Machine-learning estimates for known or invented materials (not first-principles results):

We ran an ML model of the study of a defect (r2SCAN, against HSE06's band edges) on silicon-site sulfur in HfZrSi$_{2}$O$_{8}$ [No. 119] (remark: further charges may be stable) and found that its defect formation energy at mid-gap under the most favorable growth conditions is 1.73 eV. We ran ML-GGA-PBEsol on Sc$_{21}$Ir$_{4}$Pt$_{6}$Rh$_{2}$ [No. 44] and found that its bulk modulus K is 114 GPa. We ran ML-r²SCAN on a Sn$_{3}$Cd gate on a-ZrO$_{2}$ (remark: a learned potential made the glass) and found that its work per unit area to separate the interface without relaxation is 0.47 J/m². When rhombohedral NaHoS$_{2}$(10$\bar{1}$4) on top of orthorhombic Bi$_{2}$GeO$_{5}$(110) is calculated with ML-r2SCAN+rVV10 (remark: this method failed a lab check), the interface separation energy is 0.90 J/m². When EuBe3Te4 [I-42m] is calculated with ML-r2SCAN+rVV10, the elastic shear modulus is 25.8 GPa. When cadmium-site gallium in cesium cadmium bromide [No. 194] is calculated with ML-HSE06 (remark: further charges may be stable), the trap level E$_{t}$ − E$_{v}$ (0/1−) is 2.98 eV. When the Zr-terminated SrZrO$_{3}$(010) (orthorhombic perovskite type)–NiAl(110) interface is calculated with ML-r2SCAN+rVV10 with HSE06 band edges, the Schottky barrier to the conduction band is 1.87 eV. We ran ML-r2SCAN+rVV10 on the ZnGa$_{2}$O$_{4}$(001) (spinel type)–Li(110) interface (remark: this method failed a lab check) and found that its work of interfacial separation per unit area is 2.01 J/m². We ran ML-GGA-PBEsol on HfFe$_{4}$Mo$_{3}$(11$\bar{2}$3) surface [No. 166] and found that its surface energy σ is 2.96 J/m². We ran ML-r2SCAN+rVV10 and HSE06 on Ba$_{3}$MnO$_{4}$ [No. 60] and found that its high-frequency dielectric constant is 3.97. We ran ML-r²SCAN on largely disordered AlTl on amorphous ZrO2 with 4.5 O/nm² between them (remark: a learned potential made the glass; this method failed a lab check) and found that its Φ$_{m}$,eff is 3.69 eV. We ran ML-r²SCAN on S in Pt at 900 K and found that its ΔG$_{seg}$ (bulk → GB) is -1.14 eV. We ran ML-r2SCAN+U and HSE06 on Cs$_{14}$C$_{2}$O$_{9}$ [No. 147] and found that its high-frequency dielectric constant is 3.03. When fluorine-site sulfur in α-PbO2-type magnesium fluoride is calculated with ML-r2SCAN with HSE06 band edges (remark: further charges may be stable), the trap level E$_{t}$ − E$_{v}$ (0/1−) is 5.75 eV. We ran ML-r²SCAN on Ti$_{2}$Se(10$\bar{1}$0) surface [No. 189] and found that its work function is 3.74 eV. When Nd$_{4}$N$_{2}$S$_{3}$ [No. 15] is calculated with ML-r²SCAN (remark: 4f levels left out), the estimated bandgap energy is 1.83 eV.